Within ML-r²SCAN, rhombohedral Co15SiTi16O48 in R3 is found to have a ρ_calc of 4.96 g cm⁻³.
Within ML-PBEsol, rhombohedral AlNbC2 in R-3m is found to have a ρ_calc of 5.62 g cm⁻³.
CrPd6Te2 in I4mm was studied in ML-r²SCAN, where its ρ_calc equals 9.7 g cm⁻³.
Within ML-r²SCAN, triclinic SbTe7As3Pt2Pb2 in P-1 is found to have a ρ_calc of 7.89 g cm⁻³.
Within ML-r²SCAN, YZn4Ni2AgGe2Ir in I-4m2 is found to have a ρ_calc of 8.97 g cm⁻³.
cubic Ca3As2Te2 in I213 was studied in ML-r²SCAN, where its ρ_calc equals 4.30 g cm⁻³.
monoclinic Ba2MnSi2 in C2/m was studied in ML-r²SCAN, where its ρ_calc equals 4.40 g cm⁻³.
Within ML-r²SCAN, RbTeS in Cmcm is found to have a ρ_calc of 3.83 g cm⁻³.
Within ML-r²SCAN+rVV10, monoclinic Ba2TmCl7 in P21/c is found to have a ρ_calc of 4.21 g cm⁻³.
orthorhombic Mg3SeO2 in Immm was studied in ML-r²SCAN+rVV10, where its ρ_calc equals 3.97 g cm⁻³.
rhombohedral Fe2Ag2Ga in R-3m was studied in ML-r²SCAN, where its ρ_calc equals 8.95 g cm⁻³.
cubic IrMg6ZnSi4 in P-43m was studied in ML-OFR2, where its ρ_calc equals 4.00 g cm⁻³.